According to ML-r²SCAN with HSE06 band edges, a F substitutional on S in monoclinic SrB2S4 (No. 14) (remark: further charges may be stable) has a (-1/0) CTL above the VBM of 2.70 eV.
At the ML-r²SCAN with HSE06 band edges level, a Nb substitutional on Zr in rhombohedral Ba2Zr7O16 (No. 148) (remark: further charges may be stable) shows a (0/+1) CTL above the VBM of 4.27 eV.
According to ML-r²SCAN with HSE06 band edges, a N substitutional on S in orthorhombic Ag3PS4 (No. 31) (remark: further charges may be stable) has a (-1/0) CTL above the VBM of 0.39 eV.
At the ML-r2SCAN meta-GGA level, scandium dissolved at low concentration in cubic Pt (No. 213) shows an E_sol relative to the pure solute element of -4.34 eV.
According to ML-HSE06 hybrid DFT, interstitial H in GeSb2Te4 (R3m) (remark: further charges may be stable) has a (0/+1) CTL above the VBM of 0.30 eV.
At the ML-r2SCAN meta-GGA level, a (100) slab of tetragonal ZnTeO4 (No. 82) shows a surface energy per unit area of 0.39 J m-2.
According to ML-r2SCAN meta-GGA, tetragonal FAlSeO4 (No. 82) has a static dielectric constant of 4.77.
At the ML-r²SCAN+rVV10 level, tetragonal Si18H24F2O4 (No. 129) shows an effective hole mass of 2.05 m0.
According to ML-HSE06 hybrid DFT, Cd2FeNbO6 (Fm-3m) has an electronic contribution to the dielectric constant of 5.51.
According to ML-r2SCAN meta-GGA, Sn solute in Cu at 450 K has a GB segregation free energy of -0.63 eV.
According to ML-DFT (PBEsol), orthorhombic ScCo2BC (No. 63) has an electron-phonon resistivity at 300 K of 27.5 μΩ·cm.
At the ML-r2SCAN meta-GGA level, a dilute Ir solute in In (I4/mmm) shows an E_sol relative to the pure solute element of 0.75 eV.
At the ML-HSE06 + spin-orbit coupling level, In0.5Ga0.5As0.9375P0.0625/Cd0.375Mg0.625S0.625Se0.375, pseudomorphic on InP(001) (remark: this method failed a lab check) shows a conduction-band offset (Cd0.375Mg0.625S0.625Se0.375 minus In0.5Ga0.5As0.9375P0.0625) of 0.60 eV.
According to ML-r²SCAN+rVV10, a-Si0.71Al0.19B0.1OxNy (N/(N+O) = 0.3) (remark: a learned potential made the glass) has a ΔEf of -2.31 eV atom⁻¹.
According to ML-r²SCANh, orthorhombic Ga3IO8 (No. 65) (remark: without LO-TO splitting) has a top zone-centre optical mode of 833 cm⁻¹.
At the ML-r²SCAN with HSE06 band edges level, Se on O's site in ZnGa4ON4 (Cmc21) (in the growth that favours it most) (remark: further charges may be stable) shows a ΔHf (EF = E_VBM + Eg/2) of 1.66 eV.